Surrogate-model predictions

We ran ML-estimated r²SCAN+rVV10 on a Ta2C (0001)/SrH2 (100) stack (remark: this method failed a lab check: work of separation) and found that its ideal work of separation (W_sep) is 1.85 J m⁻².
We ran ML-estimated r²SCAN+rVV10 on a Sm (0001)/hexagonal ZnS (10-10) [4H polytype] stack (remark: this method failed a lab check: work of separation) and found that its ideal work of separation (W_sep) is 1.97 J m⁻².
We ran ML-estimated r²SCAN+rVV10 on a Nb4O5 (100)/CuAl (001) stack and found that its ideal work of separation (W_sep) is 2.83 J m⁻².
We ran ML-estimated r²SCAN+rVV10 on Y(0001) on C-ended Ti3AlC(111) (antiperovskite structure) (remark: this method has passed no lab check, and failed one on pairs that react) and found that its separation work is 3.43 J m⁻².
We ran ML-estimated r²SCAN+rVV10 on a V3B4 (110)/VB2 (10-12) stack and found that its ideal work of separation (W_sep) is 4.5 J m⁻².
When a LaInO3 (110)/Ba5Nb4O15 (0001) stack is calculated with ML-estimated r²SCAN+rVV10, the ideal work of separation (W_sep) is 1.17 J m⁻².
We ran ML-estimated r²SCAN+rVV10 on Pm-3m TiRu(100) on Pm-3m CuAu3(111) and found that its ideal work of separation (W_sep) is 3.72 J m⁻².
When a Ti5Te4 (100)/ferroelectric orthorhombic ZrO2 (110) stack is calculated with ML-estimated r²SCAN+rVV10 (remark: this method failed a lab check: work of separation), the ideal work of separation (W_sep) is 0.82 J m⁻².
We ran ML-estimated r²SCAN+rVV10 on a NbRh3 (111)/NbAu2 (10-10) stack and found that its ideal work of separation (W_sep) is 5.24 J m⁻².
We ran ML-estimated r²SCAN+rVV10 on Fd-3m PrPt2(111) on C2/c Pd5B2(100) and found that its ideal work of separation (W_sep) is 3.36 J m⁻².
When Fm-3m HgPo(110) on R3c BiAlO3(11-20) is calculated with ML-estimated r²SCAN+rVV10 (remark: this method failed a lab check: work of separation), the ideal work of separation (W_sep) is 0.73 J m⁻².
When a NiAl (110)/NaInSe2 (11-20) stack is calculated with ML-estimated r²SCAN+rVV10 (remark: this method failed a lab check: work of separation), the ideal work of separation (W_sep) is 1.42 J m⁻².